Surrogate-model predictions

A nearest-neighbor pair of an extra, interstitial N atom and an Y_Al substitution in alpha-Al2O3 [R-3c] was studied in ML-predicted HSE06, where its binding energy (positive if they attract) (Y_Al(+1) + N_i(+2) → Y_Al–N_i(+3)) equals 0.3 eV.